Estimates for ideal, clean interfaces

tetragonal Ti₅Se₄(100) on a rhombohedral bismuth(011̄2) substrate
functional: ML-predicted r²SCAN+rVV10
work of separation: 0.7 J/m2

D0a TaNi₃(010) on a β′-NbRu(101) substrate
functional: ML-predicted r²SCAN+rVV10
work of separation: 5.2 J/m2

P-3m1 ZrTe2(0001) on Fm-3m Cs2PtCl6(110)
functional: ML-predicted r²SCAN+rVV10
remark: this method failed a lab check: work of separation
work of separation: 0.2 J/m2

monoclinic tantalum diarsenide (101̄) on a tetragonal yttrium phosphate (100) substrate
functional: ML-predicted r²SCAN+rVV10
remark: this method failed a lab check: work of separation
work of separation: 0.4 J/m2